Surrogate-model predictions

ML-estimated HSE06 run on zinc-blende ZnSe, Mn_Zn-Li_i pair finished: binding energy (positive if they attract) (Mn_Zn(0) + Li_i(+1) → Mn_Zn–Li_i(+1)) = 0.15 eV
estimated HSE06 run on diamond cubic Si, Mo_Si-Si_i complex finished: binding energy (positive if they attract) (Mo_Si(+1) + Si_i(0) → Mo_Si–Si_i(+1)) = 1.56 eV
estimated HSE06 run on o-HfO2 (Pca21), one N atom in place of a host O atom next to the Hf vacancy finished: complex binding energy with E_F at the conduction band's bottom = -0.75 eV
estimated hybrid DFT (HSE06) run on InGaZnO4 (P2/m), Nb on Zn's site next to interstitial vanadium (V, which isn't a vacancy), an ordered alloy finished: binding energy (positive if they attract) (Fermi level at mid-gap) = -1.73 eV
ML-predicted HSE06 run on β-Si3N4, single Br atom replacing N in the first coordination shell of one K atom in place of a host Si atom finished: binding energy (positive if they attract) (between neutral defects) = 6.77 eV
ML-predicted HSE06 run on wurtzite ZnO (P63mc), complex of a Sc atom occupying a Zn site and a vacancy on the O site finished: neutral complex dissociation energy = -0.37 eV
ML-predicted HSE06 run on cubic GaAs, vacancy on the Ga site paired with a F interstitial finished: binding energy associated with v_Ga(0) + F_i(-1) → v_Ga–F_i(-1) = 1.15 eV
ML-estimated HSE06 run on zinc-blende InP, iodine atom occupying a phosphorus site paired with yttrium substituting for indium finished: Fermi-level-dependent binding energy at the conduction band's bottom = 0.15 eV
estimated HSE06 run on θ-Al2O3, Zr substituting for Al in the first coordination shell of Ca on the Al sublattice finished: binding energy (Fermi level at mid-gap) = 0.65 eV
surrogate HSE06 run on monoclinic ZrO2, Cr_i interstitial next to a K atom at an interstitial site finished: neutral binding energy = 0.8 eV
ML-predicted HSE06 run on h-BN, nearest-neighbor pair of an extra, interstitial Ni atom and Sr on the B site finished: pair binding energy at total charge 0 = 2.8 eV
ML-HSE06 run on 2H-AlN, Ge on Al's site next to Sr on Al's site finished: energy lowering upon pairing, Ge_Al(+1) + Sr_Al(0) → Ge_Al–Sr_Al(+1) = 0.27 eV
surrogate HSE06 run on HfZrO4 (Pc), B_Zr-C_Zr pair, an ordered alloy finished: binding energy for B_Zr(+1) + C_Zr(+1) → B_Zr–C_Zr(+2) = 1.45 eV
estimated HSE06 run on 4H-SiC, O on C's site next to Sc on Si's site finished: fixed-charge binding energy for O_C(0) + Sc_Si(-1) → O_C–Sc_Si(-1) = 1.57 eV
ML-predicted HSE06 run on bromellite (BeO), first-neighbour pair formed by one H atom in an interstitial position and substitutional W on the Be site finished: complex binding energy, W_Be(+1) + H_i(-1) → W_Be–H_i(0) = 2.67 eV
ML-estimated HSE06 run on In0.5Ga0.5As, with In and Ga in alternate (001) planes (the real alloy is mostly random), Li occupying one In site immediately neighbouring Sc on the In sublattice finished: binding energy (positive if they attract) (Li_In(0) + Sc_In(0) → Li_In–Sc_In(0)) = 0.01 eV
estimated HSE06 run on zinc-blende CdTe, Cl substituting for Te paired with P at a Te site finished: binding energy when E_F lies at the conduction band's bottom = 0.37 eV
surrogate HSE06 run on c-In2O3, nearest-neighbor pair of interstitial N and Cl at an O site finished: association energy for Cl_O(+1) + N_i(-1) → Cl_O–N_i(0) = 0.53 eV
surrogate HSE06 run on rutile SnO2, Mg on Sn's site next to Zn on Sn's site finished: pair binding energy (Mg_Sn(-2) + Zn_Sn(-2) → Mg_Sn–Zn_Sn(-4)) = -1.52 eV
estimated HSE06 run on β-Ga2O3, Ag on Ga's site next to interstitial Mn finished: complex binding energy, Ag_Ga(0) + Mn_i(+2) → Ag_Ga–Mn_i(+2) = 1.88 eV
ML-HSE06 run on hafnon, HfSiO4, Ge_Hf-V_O complex finished: binding energy (positive if they attract) (between neutral defects) = 1.41 eV
ML-estimated HSE06 run on B3 AlAs, Zr_Al-H_i pair finished: charge-conserving binding energy for Zr_Al(+1) + H_i(+1) → Zr_Al–H_i(+2) = -0.15 eV
surrogate HSE06 run on 2H-WSe2 (P63/mmc), Ga at a Se site next to substitutional Lu on the W sublattice finished: binding energy (Fermi level at the valence band's top) = 0.98 eV
estimated HSE06 run on wurtzite GaN, F on N's site next to interstitial Mn finished: pair binding energy for a Fermi level at mid-gap = -0.37 eV